{"compound": "Cc Cu2GeSe3(010) on P42/mbc PdSe(001)", "method": "ML-r2SCAN+rVV10", "remark": "this method failed a lab check", "work of separation (WoS) [J/m2]": 0.9}
{"compound": "P-4m2 AlInP2(001) [zincblende (100)] on P6/mmm TaB2(10-11)", "method": "ML-r2SCAN+rVV10", "remark": "this method failed a lab check", "work of separation (WoS) [J/m2]": 1.4}
{"compound": "CrSi2-type TaGe2(10-11) on top of tetragonal Pd4Se(100)", "method": "ML-r2SCAN+rVV10", "remark": "this method failed a lab check", "work of separation (WoS) [J/m2]": 3.8}
{"compound": "hexagonal VP(10-10) on top of tetragonal SrWO4(101)", "method": "ML-r2SCAN+rVV10", "remark": "this method failed a lab check", "work of separation (WoS) [J/m2]": 0.4}
{"compound": "Pnma SrSnO3(010) on Fm-3m ScB12(111)", "method": "ML-r2SCAN+rVV10", "remark": "this method failed a lab check", "work of separation (WoS) [J/m2]": 3.1}
{"compound": "cubic NbN(100) on top of tetragonal ZrSiS(001)", "method": "ML-r2SCAN+rVV10", "remark": "this method failed a lab check", "work of separation (WoS) [J/m2]": 1.0}
{"compound": "monoclinic TaAs2(20-1) on top of D0a Cu3Al(100)", "method": "ML-r2SCAN+rVV10", "remark": "this method failed a lab check", "work of separation (WoS) [J/m2]": 2.2}
{"compound": "hexagonal Mo2GaC(0001) on top of cubic GaSb(110)", "method": "ML-r2SCAN+rVV10", "remark": "this method failed a lab check", "work of separation (WoS) [J/m2]": 2.9}
{"compound": "P4/nmm PrOBr(001) on P63/mmc WSe2(0001)", "method": "ML-r2SCAN+rVV10", "remark": "this method failed a lab check", "work of separation (WoS) [J/m2]": 0.2}
{"compound": "Fd-3m YIr2(110) on P-43m Cu3NbSe4(110), fit 3", "method": "ML-r2SCAN+rVV10", "remark": "this method failed a lab check", "work of separation (WoS) [J/m2]": 2.1}
{"compound": "hexagonal AuSn(10-11) on top of orthorhombic AgCuS(110)", "method": "ML-r2SCAN+rVV10", "remark": "this method failed a lab check", "work of separation (WoS) [J/m2]": 1.1}
{"compound": "orthorhombic ThS2(100) on top of cubic InP(111)A, lattice match 2", "method": "ML-r2SCAN+rVV10", "remark": "this method failed a lab check", "work of separation (WoS) [J/m2]": 0.9}